Machine-learning estimates, not calculations

Within surrogate HSE06 hybrid DFT, a Sc–Sc defect pair (ScSi–ScSi) in diamond cubic elemental silicon (remark: shallow levels aren't counted) is found to have a (+1/0) defect level below the bottom of the conduction band of 0.97 eV.